Properties predicted by machine learning for real and hypothetical materials (not first-principles results)

1. AsWO$_4$(201) slab (C2/m, No. 12): ML-r2SCAN ionization energy 5.7 eV
2. Ca2Al2C2S (R-3m), (01-15) surface: ML-r²SCAN+rVV10 ionization energy 3.5 eV